These calculated values have been blurred a little, so none is exact

Q: What does approximate HSE06 hybrid DFT give for the N-P pair (NC–PC) in 4H-SiC (P6$_3$mc)?
A: The E$_{bind}$ (positive = bound) for (N$_\text{C}$–P$_\text{C}$)$^{2+}$ from N$_\text{C}^{+}$ + P$_\text{C}^{+}$ is -0.92 eV.

Q: What does approximate HSE06 hybrid DFT give for Al on Si's site next to Sn on Si's site in diamond cubic Si (Fd-3m)?
A: The E$_{bind}$ (positive = bound) for Fermi energy at mid-gap is -0.07 eV.

Task: estimate the approximate HSE06 hybrid DFT result for Sc on Hf's site next to Ta on Hf's site in monoclinic HfO2 (P21/c).
Answer: E$_{bind}$ (positive = bound) for neutral defects 4.17 eV

Q: What does approximate HSE06 hybrid DFT give for the Zr-H pair (Zr$_\text{Sc}$–H$_\text{i}$) in C-type Sc$_2$O$_3$?
A: The E$_{bind}$ (positive = bound) for (Zr$_\text{Sc}$–H$_\text{i}$)$^{0}$ from Zr$_\text{Sc}^{+}$ + H$_\text{i}^{-}$ is 0.59 eV.

Task: estimate the approximate HSE06 hybrid DFT result for the Mg-Mg pair (MgAl–MgAl) in rhombohedral LaAlO$_3$.
Answer: E$_{bind}$ (positive = bound) for Fermi energy at the conduction band edge -0.35 eV

Q: What does approximate HSE06 hybrid DFT give for the N-N pair (NO–NO) in α-quartz SiO$_2$ (remark: the host may rearrange around N_O–N_O(+3); N_O–N_O(+3) may not be converged)?
A: The E$_{bind}$ (positive = bound) for (N$_\text{O}$–N$_\text{O}$)$^{3+}$ from N$_\text{O}^{+}$ + N$_\text{O}^{+}$ + h⁺ is 2.11 eV.

Q: What does approximate HSE06 hybrid DFT give for the B-Ga pair (B$_\text{Ga}$–Ga$_\text{i}$) in GaN (remark: B_Ga–Ga_i(+3) has rearranged away from the named sites)?
A: The E$_{bind}$ (positive = bound) for Fermi energy at mid-gap is 3.29 eV.

Q: What does approximate HSE06 hybrid DFT give for the Ga-Si pair (GaAl–SiAl) in AlN?
A: The E$_{bind}$ (positive = bound) for (Ga$_\text{Al}$–Si$_\text{Al}$)$^{+}$ from Ga$_\text{Al}^{0}$ + Si$_\text{Al}^{+}$ is 0.57 eV.

Task: estimate the approximate HSE06 hybrid DFT result for the Be-C pair (Be$_\text{C}$–C$_\text{i}$) in C (Fd-3m) (remark: Be_C–C_i(0) has rearranged away from the named sites).
Answer: E$_{bind}$ (positive = bound) for (Be$_\text{C}$–C$_\text{i}$)$^{0}$ from Be$_\text{C}^{-}$ + C$_\text{i}^{+}$ 6.08 eV

Task: estimate the approximate HSE06 hybrid DFT result for the O-vacancy pair (OS–VS) in molybdenite (MoS$_2$) (P6$_3$/mmc).
Answer: E$_{bind}$ (positive = bound) for (O$_\text{S}$–V$_\text{S}$)$^{-}$ from O$_\text{S}^{0}$ + V$_\text{S}^{-}$ 0.02 eV

Task: estimate the approximate HSE06 hybrid DFT result for the Y-H pair (Y$_\text{Zr}$–H$_\text{i}$) in ordered Hf$_{0.5}$Zr$_{0.5}$O$_2$ (Pc) (an ordered alloy) (remark: the host may rearrange around Y_Zr(+1)).
Answer: E$_{bind}$ (positive = bound) for Fermi level at the host's own trapped hole's level 0.18 eV

Task: estimate the approximate HSE06 hybrid DFT result for the Si-vacancy pair (SiB–VB) in BN (F-43m).
Answer: E$_{bind}$ (positive = bound) for neutral defects 5.03 eV

Task: estimate the approximate HSE06 hybrid DFT result for the Ta-O pair (Ta$_\text{Zr}$–O$_\text{i}$) in monoclinic ZrO$_2$ (P2$_1$/c).
Answer: E$_{bind}$ (positive = bound) for (Ta$_\text{Zr}$–O$_\text{i}$)$^{-}$ from Ta$_\text{Zr}^{+}$ + O$_\text{i}^{2-}$ 0.49 eV

Task: estimate the approximate HSE06 hybrid DFT result for an arsenic–indium divacancy (VAs–VIn) in CuAu-I ordered In$_{0.5}$Ga$_{0.5}$As (P-4m2) (an ordered alloy) (remark: v_In can rearrange into a lower defect).
Answer: E$_{bind}$ (positive = bound) for (V$_\text{As}$–V$_\text{In}$)$^{0}$ from V$_\text{As}^{+}$ + V$_\text{In}^{-}$ 1.54 eV

Q: What does approximate HSE06 hybrid DFT give for the S-S pair (SGe–SGe) in Ge?
A: The E$_{bind}$ (positive = bound) for neutral defects is 1.58 eV.

Q: What does approximate HSE06 hybrid DFT give for Ge on La's site next to a vacancy of O in hexagonal La2O3 (P-3m1)?
A: The E$_{bind}$ (positive = bound) for (Ge$_\text{La}$–V$_\text{O}$)$^{-}$ from Ge$_\text{La}^{-}$ + V$_\text{O}^{0}$ is 1.05 eV.

Q: What does approximate HSE06 hybrid DFT give for the Al-N pair (AlGe–NO) in rutile GeO$_2$?
A: The E$_{bind}$ (positive = bound) for (Al$_\text{Ge}$–N$_\text{O}$)$^{2-}$ from Al$_\text{Ge}^{-}$ + N$_\text{O}^{-}$ is -1.44 eV.

Task: estimate the approximate HSE06 hybrid DFT result for the N-H pair (N$_\text{O}$–H$_\text{i}$) in β-Ga$_2$O$_3$.
Answer: E$_{bind}$ (positive = bound) for (N$_\text{O}$–H$_\text{i}$)$^{0}$ from N$_\text{O}^{-}$ + H$_\text{i}^{+}$ 1.5 eV

Task: estimate the approximate HSE06 hybrid DFT result for S on As's site next to a vacancy of As in zinc-blende GaAs (F-43m) (remark: the host may rearrange around S_As–v_As(0); S_As–v_As can rearrange into a lower defect; v_As can rearrange into a lower defect).
Answer: E$_{bind}$ (positive = bound) for neutral defects 1.51 eV

Task: estimate the approximate HSE06 hybrid DFT result for the Ca-vacancy pair (CaAl–VO) in α-Al$_2$O$_3$ (R-3c).
Answer: E$_{bind}$ (positive = bound) for (Ca$_\text{Al}$–V$_\text{O}$)$^{+}$ from Ca$_\text{Al}^{-}$ + V$_\text{O}^{2+}$ 2.1 eV